# ML estimates

Within ML-r2SCAN with HSE06's shift, Al₂₆.₈Y₁₃.₂O₆₀ glass (remark: a learned potential made the glass; this method failed a lab check) is found to have a predicted Tauc gap energy ET of 5.76 eV.

Within ML-r2SCAN with HSE06's shift, SiBTeSe glass (atomic ratio Si:B:Te:Se = 12:37:39:12) (remark: a learned potential made the glass; this method failed a lab check) is found to have a predicted Tauc gap energy ET of 1.39 eV.

Within ML-r2SCAN with HSE06's shift, Hf–Ta–O glass (27.3 at.% Hf, 5.2 at.% Ta and 67.5 at.% O) (remark: a learned potential made the glass; this method failed a lab check) is found to have a predicted Tauc gap energy ET of 5.04 eV.

Within ML-r2SCAN with HSE06's shift, Si–B–Mg–O–N glass (35.5 at.% Si, 3.3 at.% B, 2.5 at.% Mg, 19.4 at.% O and 39.4 at.% N) (remark: a learned potential made the glass; this method failed a lab check) is found to have a predicted Tauc gap energy ET of 4.82 eV.

Within ML-r2SCAN with HSE06's shift, amorphous Al50P32Ti18 oxide (remark: a learned potential made the glass; this method failed a lab check) is found to have a predicted Tauc gap energy ET of 4.37 eV.

Hf–Al–O–N glass (33.9 at.% Hf, 2.5 at.% Al, 47.7 at.% O and 15.9 at.% N) was studied in ML-r2SCAN with HSE06's shift (remark: a learned potential made the glass; this method failed a lab check), where its predicted Tauc gap energy ET equals 3.82 eV.

Within ML-r2SCAN with HSE06's shift, amorphous Si47Zr36B17 oxide (remark: a learned potential made the glass; this method failed a lab check) is found to have a predicted Tauc gap energy ET of 5.71 eV.

Within ML-r2SCAN with HSE06's shift, Si–Mg–B–O glass (21.6 at.% Si, 14.3 at.% Mg, 2.7 at.% B and 61.5 at.% O) (remark: a learned potential made the glass; this method failed a lab check) is found to have a predicted Tauc gap energy ET of 6.20 eV.

Al–Sr–O glass (33.3 at.% Al, 8.3 at.% Sr and 58.3 at.% O) was studied in ML-r2SCAN with HSE06's shift (remark: a learned potential made the glass; this method failed a lab check), where its predicted Tauc gap energy ET equals 5.40 eV.

amorphous Si84La9Zr7 oxide was studied in ML-r2SCAN with HSE06's shift (remark: a learned potential made the glass; this method failed a lab check), where its predicted Tauc gap energy ET equals 6.21 eV.

Within ML-r2SCAN with HSE06's shift, B–Zr–O–N glass (29.4 at.% B, 12 at.% Zr, 39.9 at.% O and 18.8 at.% N) (remark: a learned potential made the glass; this method failed a lab check) is found to have a predicted Tauc gap energy ET of 4.06 eV.

InMgSe glass (atomic ratio In:Mg:Se = 56:9:35) was studied in ML-r2SCAN with HSE06's shift (remark: a learned potential made the glass; this method failed a lab check), where its predicted Tauc gap energy ET equals 0.65 eV.

Zr–Hf–O–N glass (25.6 at.% Zr, 12.6 at.% Hf, 32.8 at.% O and 29.1 at.% N) was studied in ML-r2SCAN with HSE06's shift (remark: a learned potential made the glass; this method failed a lab check), where its predicted Tauc gap energy ET equals 3.07 eV.

LaSbS glass (atomic ratio La:Sb:S = 46:18:36) was studied in ML-r2SCAN with HSE06's shift (remark: a learned potential made the glass; this method failed a lab check), where its predicted Tauc gap energy ET equals 1.94 eV.

Hf–Mg–Si–O–N glass (23.9 at.% Hf, 18.6 at.% Mg, 1.8 at.% Si, 27.9 at.% O and 27.9 at.% N) was studied in ML-r2SCAN with HSE06's shift (remark: a learned potential made the glass; this method failed a lab check), where its predicted Tauc gap energy ET equals 3.48 eV.

Within ML-r2SCAN with HSE06's shift, Hf–Si–Al–O–N glass (29.5 at.% Hf, 7 at.% Si, 2.3 at.% Al, 30.6 at.% O and 30.6 at.% N) (remark: a learned potential made the glass; this method failed a lab check) is found to have a predicted Tauc gap energy ET of 3.50 eV.

Within ML-r2SCAN with HSE06's shift, Si–Al–In–O–N glass (15.3 at.% Si, 13.4 at.% Al, 10.6 at.% In, 48.5 at.% O and 12.1 at.% N) (remark: a learned potential made the glass; this method failed a lab check) is found to have a predicted Tauc gap energy ET of 3.75 eV.

Within ML-r2SCAN with HSE06's shift, Hf–Y–La–Si–O glass (21 at.% Hf, 5.2 at.% Y, 4.5 at.% La, 4.2 at.% Si and 65 at.% O) (remark: a learned potential made the glass; this method failed a lab check) is found to have a predicted Tauc gap energy ET of 5.63 eV.

Within ML-r2SCAN with HSE06's shift, amorphous P92Si8 oxide (remark: a learned potential made the glass; this method failed a lab check) is found to have a predicted Tauc gap energy ET of 7.26 eV.

Within ML-r2SCAN with HSE06's shift, La–Hf–Si–O glass (25.6 at.% La, 9.4 at.% Hf, 2.6 at.% Si and 62.4 at.% O) (remark: a learned potential made the glass; this method failed a lab check) is found to have a predicted Tauc gap energy ET of 5.31 eV.

Ga–Si–Hf–In–O glass (20.7 at.% Ga, 9.6 at.% Si, 5.2 at.% Hf, 1.5 at.% In and 63 at.% O) was studied in ML-r2SCAN with HSE06's shift (remark: a learned potential made the glass; this method failed a lab check), where its predicted Tauc gap energy ET equals 4.36 eV.

Within ML-r2SCAN with HSE06's shift, amorphous Ge49As16S17Se18 (remark: a learned potential made the glass; this method failed a lab check) is found to have a predicted Tauc gap energy ET of 0.67 eV.

Si–Al–Ca–O glass (22.5 at.% Si, 7.7 at.% Al, 6.6 at.% Ca and 63.2 at.% O) was studied in ML-r2SCAN with HSE06's shift (remark: a learned potential made the glass; this method failed a lab check), where its predicted Tauc gap energy ET equals 6.75 eV.

AsSeS glass (atomic ratio As:Se:S = 32:58:10) was studied in ML-r2SCAN with HSE06's shift (remark: a learned potential made the glass; this method failed a lab check), where its predicted Tauc gap energy ET equals 1.61 eV.